Machine-learning estimates for possibly hypothetical materials.

Calculations on rhombohedral La2Rh3Mn (#166) with ML-r2SCAN meta-GGA yield a reflectance (550 nm) of 54.3 %.

Calculations on Ca2Pt6ScB (C2/m) with ML-r2SCAN meta-GGA yield a reflectance (550 nm) of 54.8 %.

With ML-r2SCAN meta-GGA, we obtain for CaRh2B2C (I4/mmm) a reflectance (550 nm) of 50.2 %.

Calculations on cubic Y7Al6Ga2Co3 (#214) with ML-r2SCAN meta-GGA yield a reflectance (550 nm) of 52.6 %.

With ML-r2SCAN meta-GGA, we obtain for cubic Zr3AuSn2Ga3 (#229) a reflectance (550 nm) of 52.5 %.

With ML-r2SCAN meta-GGA, we obtain for monoclinic Y3Ir4Ga2 (#12) a reflectance (550 nm) of 51.7 %.

With ML-r2SCAN+rVV10, we obtain for monoclinic Sr3Pd4In2 (#12) a reflectance (550 nm) of 51.9 %.

With ML-r2SCAN meta-GGA, we obtain for hexagonal ZrCo2GaC2 (#194) a reflectance (550 nm) of 48.6 %.

With ML-r2SCAN meta-GGA, we obtain for Sr4RhMg5 (P4/mmm) a reflectance (550 nm) of 55.5 %.

Calculations on La3PtS2 (Immm) with ML-r2SCAN meta-GGA yield a reflectance (550 nm) of 17.9 %.

With ML-r2SCAN meta-GGA, we obtain for orthorhombic Zr3Ti11Ga4Au4 (#71) a reflectance (550 nm) of 55.4 %.

Calculations on hexagonal Y4AlTm3 (#176) with ML-r2SCAN+rVV10 yield a reflectance (550 nm) of 53.0 %.